Neural-network predictions for real and hypothetical materials (not calculations).

With ML-DFT-HSE06, we obtain for Ga2AlP3HCl (C2/m) an estimated E_g of 2.35 eV.
With ML-DFT-HSE06, we obtain for Cs2Na4ScPbBr11 (P312) an estimated E_g of 4.49 eV.
Calculations on Sc3Ge6N11 (P4bm) with ML-DFT-HSE06 yield an estimated E_g of 3.88 eV.
Calculations on Be3HfTi2O9 (P-3m1) with ML-DFT-HSE06 yield an estimated E_g of 3.87 eV.
With ML-G0W0 with spin-orbit coupling, we obtain for CsLiZnS3 (Imm2) an estimated E_g of 3.74 eV.
With ML-G0W0 with spin-orbit coupling, we obtain for Rb2InTeAsP3 (P21/c) an estimated E_g of 2.38 eV.
With ML-DFT-HSE06, we obtain for Tl3IrBr6 (P2_1/c) an estimated E_g of 2.56 eV.
Calculations on Na3LaBi2Te6 (C2/m) with ML-DFT-HSE06 yield an estimated E_g of 2.16 eV.
With ML-DFT-HSE06, we obtain for Sr4O(VO4)2 (P2_1/c) an estimated E_g of 4.60 eV.
With ML-DFT-HSE06, we obtain for Mg3Be3Mo2N8 (P2_1) an estimated E_g of 3.59 eV.
With ML-DFT-HSE06, we obtain for Th2MgCdN4 (P21) an estimated E_g of 2.30 eV.
Calculations on Zr3V3Fe2Co4 (P2_1) with ML-DFT-HSE06 yield an estimated E_g of 0.00 eV.